Estimated by a model fitted to DFT

Q: What does ML-r2SCAN meta-GGA give for As migration by the vacancy mechanism in BeO (space group P63mc) (wurtzite, on O's site, paired with a vacancy of O, charge +1)?
A: The migration barrier is 3.67 eV.

Task: estimate the ML-predicted r2SCAN meta-GGA result for Be hopping between interstitial positions in diamond-cubic C (space group Fd3̄m) (q=+2).
Answer: migration barrier 1.34 eV

Task: estimate the ML-HSE06 hybrid DFT result for N migration by the interstitial mechanism in GaP (space group F-43m) (zinc-blende, charge +2).
Answer: migration barrier 1.64 eV

Q: What does ML-predicted r2SCAN meta-GGA give for vanadium hopping between interstitial positions in rhombohedral LiTaO₃ (space group R3c) (q=+5)?
A: The migration barrier is 3.04 eV.

Q: What does ML-estimated r2SCAN meta-GGA give for v_O-mediated Te_O diffusion in polar orthorhombic HfO₂ (space group Pca2₁) (q=+1)?
A: The migration barrier is 2.87 eV.

Q: What does ML-predicted r2SCAN meta-GGA give for Hf migration by the interstitial mechanism in Ge (space group Fd-3m) (diamond-cubic, charge 0)?
A: The migration barrier is 1.75 eV.

Task: estimate the ML-r2SCAN meta-GGA result for Ti migration by the interstitial mechanism in SiC (space group P63mc) (4H, charge +4).
Answer: migration barrier 2.43 eV

Task: estimate the ML-estimated r2SCAN meta-GGA result for In hopping between interstitial positions in rhombohedral LaAlO₃ (space group R3̄c) (q=+3).
Answer: migration barrier 1.22 eV

Task: estimate the ML-r2SCAN meta-GGA result for Sn migration by the interstitial mechanism in Cu2O (space group Pn-3m) (cuprite, charge +2).
Answer: migration barrier 0.77 eV

Task: estimate the ML-estimated HSE06 hybrid DFT result for Ti hopping between interstitial positions in tetragonal SnO (space group P4/nmm) (q=+2).
Answer: migration barrier 1.1 eV

Task: estimate the estimated r2SCAN meta-GGA result for O migration by the interstitial mechanism in GaAs (space group F-43m) (zinc-blende, charge 0).
Answer: migration barrier 1.96 eV

Task: estimate the estimated r2SCAN meta-GGA result for Pd hopping between interstitial positions in hexagonal La₂O₃ (space group P3̄m1) (q=+3).
Answer: migration barrier 1.5 eV

Q: What does surrogate r2SCAN meta-GGA give for v_O-mediated C_O diffusion in tetragonal ZrO₂ (space group P4₂/nmc) (q=+2)?
A: The migration barrier is 1.42 eV.

Task: estimate the estimated r2SCAN meta-GGA result for vanadium migration by the interstitial mechanism in YOF (space group R-3m) (rhombohedral, charge +5).
Answer: migration barrier 2.13 eV

Task: estimate the ML-r2SCAN meta-GGA result for v_Si-mediated Cu_Si diffusion in orthorhombic NiSi (space group Pnma).
Answer: migration barrier 1.63 eV

Q: What does ML-estimated r2SCAN meta-GGA give for Cd migration by the interstitial mechanism in Si3N4 (space group P63/m) (β-phase, charge 0)?
A: The migration barrier is 0.11 eV.

Q: What does ML-predicted HSE06 hybrid DFT give for Cr hopping between interstitial positions in α-quartz GeO₂ (space group P3₁21) (q=+1)?
A: The migration barrier is 0.22 eV.

Task: estimate the ML-r2SCAN meta-GGA result for H migration by the interstitial mechanism in SnO2 (space group P42/mnm) (rutile, charge -1).
Answer: migration barrier 0.76 eV

Task: estimate the ML-predicted r2SCAN meta-GGA result for v_O-mediated C_O diffusion in bixbyite In₂O₃ (space group Ia3̄) (q=-2).
Answer: migration barrier 2.53 eV

Task: estimate the estimated r2SCAN meta-GGA result for In hopping between interstitial positions in CdTe (q=+3).
Answer: migration barrier 1.04 eV

Q: What does ML-predicted r2SCAN meta-GGA give for B migration by the vacancy mechanism in TaN (space group P-6m2) (WC-type, on Ta's site, paired with a vacancy of Ta)?
A: The migration barrier is 3.08 eV.

Task: estimate the surrogate r2SCAN meta-GGA result for Ru hopping between interstitial positions in hexagonal BN (space group P6₃/mmc) (q=0).
Answer: migration barrier 0.35 eV

Task: estimate the estimated r2SCAN meta-GGA result for W hopping between interstitial positions in InP (q=+2).
Answer: migration barrier 1.17 eV

Q: What does ML-estimated r2SCAN meta-GGA give for v_Ir-mediated Cr_Ir diffusion in Ir?
A: The migration barrier is 2.42 eV.